Machine-learning estimates, not calculations

Task: estimate the estimated HSE result for a pair made of a Sc dopant on a Hf site and a Ta dopant on a Hf site in monoclinic HfO2 (remark: shallow levels aren't counted).
Answer: (2-/1-) double acceptor level above the valence band 5.39 eV